Estimated by a model fitted to DFT

Task: estimate the estimated HSE06 result for Be on Si's site next to Y on Si's site in alpha-quartz SiO2 (P3221) (remark: shallow levels aren't counted).
Answer: -2/-3 level relative to the VBM 5.06 eV

Task: estimate the estimated DFT-HSE06 result for a defect pair of vanadium in an interstitial position and an oxygen monovacancy in m-ZrO2 (remark: shallow levels aren't counted).
Answer: (3+/2+) triple donor level above the valence band 3.28 eV

Q: What does estimated HSE06 give for the Ni_Hf-Y_Hf pair in polar orthorhombic HfO2 (remark: shallow levels aren't counted)?
A: The transition level above valence band (0/-1) is 1.1 eV.

Task: estimate the estimated HSE06 result for the B_Ti-Si_O pair in anatase TiO2 (I41/amd) (remark: shallow levels aren't counted).
Answer: transition level for +1/-1 relative to the VBM 3.32 eV

Task: estimate the ML-predicted HSE06 result for F on the O sublattice as a nearest neighbour of Sc at a site normally held by Ge in hexagonal GeO2 (remark: shallow levels aren't counted).
Answer: thermodynamic 0/-2 level above the valence band 5.23 eV

Task: estimate the surrogate HSE06 result for Sn occupying one Al site and Zr occupying one Al site side by side in α-Al2O3 (remark: shallow levels aren't counted).
Answer: thermodynamic -1/-2 level above the valence band 7.46 eV

Q: What does estimated HSE06 give for the nearest-neighbour pair of one Cl atom in an interstitial position and an extra H atom between lattice sites in 4H-SiC (P63mc) (remark: shallow levels aren't counted)?
A: The transition level above valence band (0/-2) is 3.09 eV.

Task: estimate the ML-HSE06 result for a nearest-neighbor pair of Ni in place of one Si atom and Bi substituting for Si in silicon (remark: shallow levels aren't counted).
Answer: transition level above valence band (+1/0) 0.44 eV

Q: What does ML-HSE06 give for Na on Zn's site next to interstitial H in zinc-blende ZnSe (F-43m) (remark: shallow levels aren't counted)?
A: The ε(0/-2) − E_V is 2.28 eV.

Q: What does ML-HSE06 give for manganese substituting for aluminum next to the aluminum vacancy in wurtzite AlN (remark: shallow levels aren't counted)?
A: The energy of the -1/-2 transition above the valence band top is 2.49 eV.

Q: What does ML-estimated HSE06 give for Br on N's site next to interstitial Be in wurtzite GaN (P63mc) (remark: shallow levels aren't counted)?
A: The energy of the +4/+2 transition above the valence band top is 1.98 eV.

Task: estimate the ML-HSE06 result for a complex of a missing As atom and interstitial Cu in zinc-blende AlAs (remark: shallow levels aren't counted).
Answer: +2/0 ionization level above the VBM 0.95 eV

Task: estimate the estimated HSE06 result for the Sn_Zn substitutional defect paired with Sr at a site normally held by Zn at nearest-neighbour distance in wurtzite ZnO (remark: shallow levels aren't counted).
Answer: +2/+1 level, VBM-referenced 2.4 eV

Task: estimate the ML-estimated HSE06 result for Mo on In's site next to interstitial Cl in bixbyite In2O3 (remark: shallow levels aren't counted).
Answer: +2/+1 thermodynamic level (from VBM) 2.48 eV

Q: What does ML-HSE06 give for a Cu interstitial next to a vanadium interstitial in h-boron nitride (remark: shallow levels aren't counted)?
A: The trap level E_t − E_v (+/0) is 3.85 eV.

Task: estimate the surrogate HSE06 result for Ge on Ga's site next to interstitial H in zinc-blende GaAs (remark: shallow levels aren't counted).
Answer: transition level above valence band (+2/0) 0.37 eV

Q: What does ML-estimated HSE06 give for one P atom in place of a host Te atom paired with Ba occupying one Cd site at nearest-neighbour distance in zinc-blende CdTe (F-43m) (remark: shallow levels aren't counted)?
A: The ε(+1/-1) referenced to the valence band edge is 0.23 eV.

Task: estimate the estimated HSE06 result for a single Cl interstitial and one Cl atom in place of a host C atom on neighbouring sites in cubic diamond (C) (remark: shallow levels aren't counted).
Answer: E(+1/0) − E_VBM 2.97 eV

Q: What does surrogate HSE06 give for F occupying one As site directly beside Si occupying one As site in c-BAs (remark: shallow levels aren't counted)?
A: The thermodynamic charge transition level (-1/-2) from the valence band is 1.8 eV.

Task: estimate the surrogate HSE06 result for the Mo_La-Ti_La complex in hexagonal La2O3 (remark: shallow levels aren't counted).
Answer: transition level above valence band (+1/0) 3.85 eV

Q: What does estimated HSE06 give for the Ca_Y-K_i pair in cubic Y2O3 (Ia-3) (remark: shallow levels aren't counted)?
A: The E(+1/0) − E_VBM is 0.38 eV.